Estimated by a model fitted to DFT

With ML-estimated r2SCAN+rVV10, we obtain for P2₁/m NbSe₃(001)/Fm3̄m Pd(100) a work of separation per unit area of 1.95 J/m2.
Calculations on P4/mmm MnIr(110)/P4/n SrBr₂(001) with ML-estimated r2SCAN+rVV10 (remark: this method failed a lab check: work of separation) yield a work of separation per unit area of 0.83 J/m2.
With ML-estimated r2SCAN+rVV10, we obtain for Pbcn W2C(111) on P4/nmm InBi(001) a work of separation per unit area of 2.31 J/m2.
With ML-estimated r2SCAN+rVV10, we obtain for I4̄ Cu₂ZnSnS₄(001)/Fd3̄m MgSc₂S₄(100) a work of separation per unit area of 1.27 J/m2.
Calculations on R3̄m AgScO₂(0001)/P3̄1m BaSb₂O₆(112̄0) with ML-estimated r2SCAN+rVV10 yield a work of separation per unit area of 0.91 J/m2.
With ML-estimated r2SCAN+rVV10, we obtain for P6₃/mmc MnBi(101̄0)/Fm3̄m LaH₂(111) a work of separation per unit area of 1.25 J/m2.
Calculations on Sc(0001) on HfSi2(101) (C49 structure) with ML-estimated r2SCAN+rVV10 (remark: this method has passed no lab check, and failed one on pairs that react) yield an interface separation energy of 3.18 J/m2.
With ML-estimated r2SCAN+rVV10, we obtain for Pnnm OsSb₂(101)/Pnnm CaBr₂(010) a work of separation per unit area of 0.37 J/m2.
With ML-estimated r2SCAN+rVV10, we obtain for C2 Ni₅Ge₃(110)/I4/mmm TiH₂(101) a work of separation per unit area of 2.43 J/m2.
Calculations on Fm-3m Co2MnSn(100) on P42/mnm V8N(110) with ML-estimated r2SCAN+rVV10 yield a work of separation per unit area of 4.95 J/m2.
Calculations on Cmcm CaTi₂O₄(001)/Pbcm PbO(100) with ML-estimated r2SCAN+rVV10 (remark: this method failed a lab check: work of separation) yield a work of separation per unit area of 0.63 J/m2.
With ML-estimated r2SCAN+rVV10, we obtain for P6̄2m Pt₂Ge(101̄0)/Cmcm Pd₃Te₂(010) a work of separation per unit area of 2.37 J/m2.
With ML-estimated r2SCAN+rVV10, we obtain for Fm3̄m NaBr(100)/Fm3̄m SrF₂(111) a work of separation per unit area of 0.25 J/m2.
With ML-estimated r2SCAN+rVV10, we obtain for Pm3̄m VIr₃(111)/Fm3̄m SrF₂(111) (remark: this method failed a lab check: work of separation) a work of separation per unit area of 0.66 J/m2.
With ML-estimated r2SCAN+rVV10, we obtain for P4₂/mnm IrO₂(100)/Fm3̄m ZrO₂(111) (remark: this method failed a lab check: work of separation) a work of separation per unit area of 2.73 J/m2.
Calculations on Zn(0001) on top of BN(0001) (layered boron nitride structure) with ML-estimated r2SCAN+rVV10 (remark: this method failed its lab check) yield an interface separation energy of 0.3 J/m2.
With ML-estimated r2SCAN+rVV10, we obtain for P3̄1m CaSb₂O₆(101̄2)/I4̄2d CaGeN₂(110) a work of separation per unit area of 1.77 J/m2.
Calculations on P6̄m2 NbN(101̄1)/I4/m Hf₅Te₄(110) with ML-estimated r2SCAN+rVV10 yield a work of separation per unit area of 2.34 J/m2.
Calculations on I4/mmm Rb₂HgO₂(001)/Fm3̄m RbF(100) with ML-estimated r2SCAN+rVV10 yield a work of separation per unit area of 0.44 J/m2.
With ML-estimated r2SCAN+rVV10, we obtain for P6/mmm YSi₂(112̄0)/Cmcm LaRh(001) a work of separation per unit area of 2.34 J/m2.
Calculations on P63/mmc Pm(0001) on P-62m Pd2Si(0001) with ML-estimated r2SCAN+rVV10 yield a work of separation per unit area of 3.49 J/m2.
With ML-estimated r2SCAN+rVV10, we obtain for Pm-3m FeNi3(110) on Fm-3m BaO(100) (remark: this method failed a lab check: work of separation) a work of separation per unit area of 1.17 J/m2.
Calculations on Fm-3m Cu(100) on Pm-3m VTc(110) with ML-estimated r2SCAN+rVV10 yield a work of separation per unit area of 4.33 J/m2.
With ML-estimated r2SCAN+rVV10, we obtain for Pm3̄m Cu₃Au(111)/P4₂/mnm TiO₂(101) (remark: this method failed a lab check: work of separation) a work of separation per unit area of 1.24 J/m2.
Calculations on Pmmn Cu₃Al(001)/R3̄m CuCrO₂(112̄0) with ML-estimated r2SCAN+rVV10 (remark: this method failed a lab check: work of separation) yield a work of separation per unit area of 1.87 J/m2.
With ML-estimated r2SCAN+rVV10, we obtain for Pbcn W2C(111) on P63/mmc Ta2AlC(0001) a work of separation per unit area of 4.91 J/m2.
With ML-estimated r2SCAN+rVV10, we obtain for I4₁/amd Mo₂N(001)/Pnma GaO₂H(100) (remark: this method failed a lab check: work of separation) a work of separation per unit area of 1.26 J/m2.
With ML-estimated r2SCAN+rVV10, we obtain for Ca(001) on HfN(110) (rock salt structure) (remark: this method has passed no lab check, and failed one on pairs that react) an interface separation energy of 2.49 J/m2.
Calculations on I4₁/a ZrGeO₄(001)/P3̄m1 Nd₂O₂S(0001) with ML-estimated r2SCAN+rVV10 yield a work of separation per unit area of 1.47 J/m2.
With ML-estimated r2SCAN+rVV10, we obtain for P6/mmm ThNi₂(0001)/F4̄3m BeSe(100) (remark: this method failed a lab check: work of separation) a work of separation per unit area of 1.87 J/m2.
With ML-estimated r2SCAN+rVV10, we obtain for P6₃/mmc Ti(101̄1)/Fddd InOF(100) (remark: this method failed a lab check: work of separation) a work of separation per unit area of 4.29 J/m2.
With ML-estimated r2SCAN+rVV10, we obtain for Cmcm LaRh(001)/Pnma Sb₂Se₃(100) (remark: this method failed a lab check: work of separation) a work of separation per unit area of 1.87 J/m2.